README: all listed values are machine-learned estimates of what the stated method would give and should not be cited as calculations or measurements. Some random noise has been added.

Property: association energy (energy released on pairing, with all species neutral); system: the nearest-neighbour configuration of a single Co atom replacing Si and the O_Si substitutional defect in SiGe, ordered as zinc blende (the real alloy is random); surrogate HSE06 value: 1.2 eV.
Surrogate HSE06 predicts the trap binding energy (last interstitial only, all species neutral, positive if trapped) for the complex formed when the Zn_i defect joins a monovacancy with three S substituted in its first shell in silicon to be 2.5 eV.
Density functional theory with surrogate HSE06 puts the total binding energy (neutral cluster relative to all its separate neutral parts, positive if bound) for a complex of one vacancy and one Sn and two Ga on adjoining lattice sites in silicon at 3.7 eV.
Within surrogate HSE06, the interstitial trapping energy for a monovacancy with one Se substituted in its first shell in Ge (Fd-3m) with a single vanadium interstitial attached (remark: all defects neutral) comes to 3.31 eV.
For reference, the surrogate HSE06 incremental binding energy (separate cluster and interstitial minus the combined complex, all neutral) for the defect in Ge (Fd-3m) made by adding interstitial Ta to a vacant site bordered by one In in substitutional positions is 2.6 eV.
With the surrogate HSE06 functional, the pair stabilization energy (energy saved by combining two neutral defects into a neutral complex) for the Ca-on-Ge substitution next to a single Cr interstitial in SiGe (F-43m) works out to 2.13 eV.
The neutral binding energy (referenced to the two isolated neutral defects, positive if pairing is favoured) obtained with surrogate HSE06 for the Pd interstitial as a nearest neighbour of substitutional Al on the Si site in SiGe (F-43m) is 1.44 eV.
Checked the surrogate HSE06 defect-pair binding energy (all species neutral, positive for attraction) for the Ru-on-Si substitution and the Re_Si substitutional defect on neighbouring sites in SiGe (F-43m) and got 0.5 eV.
Applied to the Co-on-Si substitution immediately neighbouring In occupying one Ge site in SiGe, ordered as zinc blende (the real alloy is random), surrogate HSE06 gives the neutral complex binding energy as 0.2 eV.
Surrogate HSE06 puts the pair binding energy for the Sc_i defect with an interstitial Cl atom as its nearest neighbour in Si (remark: all defects neutral) at 1.0 eV.
Going by surrogate HSE06, the attachment energy (one extra neutral interstitial joining a neutral cluster, positive if bound) for Sc at an interstitial site attached to a vacancy decorated with two S on adjacent substitutional sites in Si should be 2.8 eV.
